Predictions of a model fitted to DFT for possibly hypothetical materials:

Compound & Method & Remark & n-type Schottky barrier height [eV] \\
\hline
Fm-3m Cu(110) on F-43m InSb(110) & ML-r2SCAN+rVV10 with HSE06 band edges & this method failed a lab check & -0.2 \\